Estimated by a model fitted to DFT

Compound & Method & Remark & W$_{sep}$ [J/m2] \\
\hline
cerium(001)–tantalum nitride (10$\bar{1}$0) (tungsten carbide type) interface & ML-predicted r2SCAN+rVV10 & this method has passed no lab check, and failed one on pairs that react & 2.99 \\
iridium(110)/silver indium sulfide (110) & ML-predicted r2SCAN+rVV10 & this method failed a lab check: work of separation & 2.44 \\
Ga(010) on MgO(110) (rock salt structure) & ML-predicted r2SCAN+rVV10 & this method failed a lab check: a work of adhesion's change between two substrates & 1.25 \\
aluminum diboride (0001)/gallium phosphide (111)A & ML-predicted r2SCAN+rVV10 & this method failed a lab check: work of separation & 1.63 \\
zirconium dihydride (112)/barium calcium tungstate (112) & ML-predicted r2SCAN+rVV10 & this method failed a lab check: work of separation & 2.07 \\
antimony(0001)/cesium hexachlorostannate (100) & ML-predicted r2SCAN+rVV10 & this method failed a lab check: work of separation & 0.17 \\
Ta$_2$GaC(0001)/Ti$_3$AlC(111) & ML-predicted r2SCAN+rVV10 & - & 6.26 \\
ruthenium aluminide (100)/Ba$_3$P$_4$(110) & ML-predicted r2SCAN+rVV10 & this method failed a lab check: work of separation & 3.56 \\
tin(100)–FeB-structured titanium monoboride (210) interface & ML-predicted r2SCAN+rVV10 & this method has passed no lab check, and failed one on pairs that react & 2.4 \\
aluminum(110)/yttrium tetraboride (100) & ML-predicted r2SCAN+rVV10 & - & 2.47 \\
CaGeN$_2$(001)/ScAuSn(110) & ML-predicted r2SCAN+rVV10 & - & 2.05 \\
barium bismuthate (111)/Cu$_2$CdSiTe$_4$(110) & ML-predicted r2SCAN+rVV10 & - & 0.8 \\